Estimates for ideal, clean interfaces

* Ta5Si3(101)/SrSb2O6(10-11) stack: ML-r2SCAN+rVV10 (remark: this method failed a lab check: work of separation) ideal work of separation 2.68 J/m2
* Cd(10-11)/YIr2(110) stack: ML-r2SCAN+rVV10 ideal work of separation 3.01 J/m2
* hexagonal BN(0001)/CaO2H2(0001) stack: ML-r2SCAN+rVV10 ideal work of separation 0.3 J/m2
* TaN(11-20) (P-6m2)/InTaO4(010) stack: ML-r2SCAN+rVV10 (remark: this method failed a lab check: work of separation) ideal work of separation 2.85 J/m2
* Zn(0001)/Ti8Se3(001) stack: ML-r2SCAN+rVV10 ideal work of separation 2.12 J/m2
* Ta(100)/Lu2Ti2O7(100) stack: ML-r2SCAN+rVV10 (remark: this method failed a lab check: work of separation) ideal work of separation 1.76 J/m2
* Fm-3m CoSi2(111) on Pm-3m TmIn3(111): ML-r2SCAN+rVV10 ideal work of separation 2.28 J/m2
* Co2FeAl(100)/MgSe2(100) stack: ML-r2SCAN+rVV10 (remark: this method failed a lab check: work of separation) ideal work of separation 2.13 J/m2